Output of a DFT surrogate for possibly hypothetical materials (not simulated directly):

At the ML-RPBE level, Am₆ZrO₁₂(0001) surface (No. 148) shows an adsorption energy of Cl by RPBE of -0.39 eV. At the ML-r²SCAN level, Y₃RhPtHf₃Ge (No. 174) shows a bulk modulus of 102 GPa. According to ML-r2SCAN+rVV10, the B-terminated aluminium diboride-structured ScB₂(0001)–W(110) interface (remark: this method failed a lab check) has a work of separation of 6.42 J/m². According to ML-r2SCAN+U, CdFe₂(AsO₄)₂(OH)₂ (No. 14) has a mean electron effective mass of 18.0 m_e. At the ML-r2SCAN+U level, a neutral V_O center in CdTl₃Co₄O₁₂ (No. 204) (at the O-rich extreme) shows a formation energy of 1.20 eV. According to ML-r2SCAN+U, Zn₂AlTaO₆ (No. 146) has a shear modulus of 93 GPa. At the ML-r²SCAN level, a dilute Ir dopant in body-centered cubic molybdenum shows a heat of solution from its element of 0.34 eV. At the ML-r2SCAN with hybrid band edges level, amorphous La0.8Tm0.2O1.5 on monolayer MoS2 (remark: a learned potential made the glass; this method failed a lab check; 4f levels left out) shows an electron barrier of 3.71 eV.